Output of a DFT surrogate for known or invented materials

formula & theory & conduction band offset (film relative to the substrate) [eV] \\
\hline
monoclinic SrNb$_2$O$_6$(010) covered by cubic ZnTe(110) & ML-r2SCAN+rVV10 with HSE06 band edges & 0.67 \\